Surrogate-model predictions

Calculations on an extra Li atom between lattice sites next to one Mo atom in place of a host Ga atom in wurtzite GaN with ML-predicted HSE06 (remark: shallow levels aren't counted) yield a thermodynamic charge transition level (+1/0) from the valence band of 3.03 eV.
With ML-estimated HSE06, we obtain for Sc on Hf's site next to interstitial N in monoclinic HfO2 (P21/c) (remark: shallow levels aren't counted) a (-2/-4) level measured from the valence band maximum of 3.94 eV.
Calculations on a missing Si atom paired with a Li_i interstitial in zinc-blende SiGe (F-43m) (an ordered alloy) with estimated HSE06 yield a binding energy associated with v_Si(-2) + Li_i(+1) → v_Si–Li_i(-1) of 1.28 eV.
With surrogate HSE06, we obtain for diffusing Cr interstitials in the +1 charge state in Hf0.5Zr0.5O2 in hafnia's polar orthorhombic form, with Hf and Zr in alternate (001) planes a rate-limiting migration barrier of 2.29 eV.
With ML-estimated HSE06, we obtain for C at an Al site paired with a Fe_Al substitution in α-Al2O3 a binding energy (positive if they attract) (between neutral defects) of 1.79 eV.
With ML-estimated HSE06, we obtain for chlorine in place of one carbon atom paired with nitrogen replacing a carbon atom in 4H-SiC (remark: shallow levels aren't counted) a location of ε(0/-1) above the valence band edge of 3.11 eV.
Calculations on a single Sc atom replacing Ga paired with an extra C atom between lattice sites at nearest-neighbour distance in zinc-blende GaSb (F-43m) with ML-estimated HSE06 yield a binding energy for E_F pinned at the valence band's top of 0.33 eV.
Calculations on a nearest-neighbor pair of a missing aluminum atom and substitutional strontium on the aluminum sublattice in wurtzite AlN with surrogate HSE06 yield a pair binding energy (Sr_Al(-1) + v_Al(-2) → Sr_Al–v_Al(-3)) of 0.07 eV.
With ML-predicted HSE06, we obtain for the Ge_Zr-N_i complex in monoclinic ZrO2 a neutral complex dissociation energy of 0.77 eV.
With ML-hybrid DFT (HSE06), we obtain for P on Si's site next to interstitial vanadium (V, which isn't a vacancy) in diamond cubic Si (Fd-3m) a complex binding energy (P(Si)^{•} + vanadium(i)^{•} → (P(Si)-vanadium(i))^{••}, positive if bound) of -0.3 eV.
With ML-predicted HSE06, we obtain for Sr on Mg's site next to a vacancy of O in rock-salt MgO (remark: shallow levels aren't counted) an energy of the +1/0 transition above the valence band top of 3.87 eV.
With ML-estimated HSE06, we obtain for the nearest-neighbour pair of a single Ge atom replacing Zr and Na at a site normally held by Si in zircon, ZrSiO4 a binding energy of the pair in charge state 0 of 1.32 eV.
Calculations on the F_S substitutional defect next to one Cl atom in place of a host S atom in zinc-blende ZnS (F-43m) with ML-estimated HSE06 yield a neutral complex dissociation energy of 1.66 eV.
With surrogate r2SCAN, we obtain for interstitial Cd carrying total charge +2 in α-quartz SiO2 a rate-limiting migration barrier of 0.16 eV.
With estimated HSE06, we obtain for the Ge vacancy with interstitial Co as its nearest neighbour in diamond-cubic Ge (Fd-3m) a fixed-charge binding energy for v_Ge(-4) + Co_i(+1) → v_Ge–Co_i(-3) of 1.73 eV.
With estimated HSE06, we obtain for the Be interstitial paired with one Cu atom in an interstitial position at nearest-neighbour distance in cubic GaAs a binding energy with pair and constituents neutral of 0.79 eV.
With estimated HSE06, we obtain for Al at a Si site paired with a Sc atom occupying a Si site in β-Si3N4 a neutral-state association energy of 0.38 eV.
Calculations on substitutional F on the S site directly beside Ga on the Mo sublattice in 2H-MoS2 with ML-predicted HSE06 (remark: shallow levels aren't counted) yield a ε(0/-1) referenced to the valence band edge of 0.23 eV.
With estimated HSE06, we obtain for a single Ge atom replacing W adjacent to the Te_S substitutional defect in 2H-WS2 a binding energy when E_F lies at the valence band's top of 0.14 eV.
With ML-HSE06, we obtain for the F_P-Mn_i pair in zinc-blende InP (remark: shallow levels aren't counted) a transition level above valence band (+1/0) of 1.05 eV.
With ML-HSE06, we obtain for W on B's site next to interstitial Li in hexagonal BN a binding energy (positive if they attract) (W_B(+1) + Li_i(+1) → W_B–Li_i(+2)) of -0.35 eV.
With surrogate HSE06, we obtain for interstitial Fe directly beside a single H interstitial in cubic Y2O3 a binding energy (positive if they attract) (Fe_i(0) + H_i(-1) → Fe_i–H_i(-1)) of 0.18 eV.